* lithium selenate (Li2SeO4) (P2_1/c), evaluated at temperature T = 300 K: ML-r2SCAN meta-GGA monoisotopic lattice thermal conductivity 3.24 W m-1 K-1
* ZrSn2Se4 (Pbam): ML-r²SCAN+rVV10 isotope-pure κph at T = 300 K, averaged over directions (BTE, r2SCAN) 1.23 W m-1 K-1